Predictions of a model fitted to DFT for real and hypothetical materials (not simulated directly):

crystal; theory; remark; energy of formation ΔEf [eV per atom]
a-As9Sb47Si44; ML-r²SCAN+rVV10; a learned potential made the glass; 0.18